Approximate values from a learned model:

With ML-r2SCAN, we obtain for Zr₂VAlN (#216) a largest sphere-integrated spin magnetic moment of 1.58 Bohr magnetons.
Calculations on the point defect Br_{Se} in RhPSe (#198) (in the growth that favours it most) with ML-r2SCAN with HSE06 band edges (remark: further charges may be stable) yield a formation energy at the VBM for charge state -1 of 4.51 eV.